Rough figures, taken from calculations and perturbed at random

With approximate HSE06, we obtain for B on Si's site next to interstitial Li in α-quartz SiO2 (remark: the host may rearrange around B_Si–Li_i(-2); some electrons of B_Si–Li_i(-2) may be the host's own; B_Si–Li_i(-2) may not be converged) a transition level above valence band (0/-2) of 7.79 eV.

With approximate HSE06, we obtain for the Mg_Al substitutional defect immediately neighbouring a single C atom replacing O in sapphire (Al2O3) a ε(+1/0) above the valence band maximum of 3.59 eV.

With approximate HSE06, we obtain for substitutional Ba on the Hf sublattice paired with a Mg atom occupying a Hf site in monoclinic HfO2 (remark: the host may rearrange around Ba_Hf–Mg_Hf(0); the host may rearrange around Ba_Hf–Mg_Hf(-2)) a 0/-2 level relative to the VBM of 0.87 eV.

Calculations on the Si_Ga-N_i pair in wurtzite GaN with approximate HSE06 yield a transition level for +1/0 relative to the VBM of 1.37 eV.

Calculations on the 1NN complex of the C-on-O substitution with the La-on-Zr substitution in HfZrO4 [Pc] (an ordered alloy) with approximate HSE06 yield a transition level for 0/-1 relative to the VBM of 3.05 eV.